Surrogate-model predictions

According to ML-r²SCAN+rVV10 with HSE06 band edges, tetragonal BiOF (001) covered by tetragonal Zr5Te4 (100) (remark: this method failed a lab check) has an electron barrier of 0.2 eV.
According to ML-r²SCAN+rVV10 with HSE06 band edges, zircon-type TbAsO4 (110) covered by cubic HfN (100) (remark: this method failed a lab check; 4f levels left out) has an electron barrier of 1.1 eV.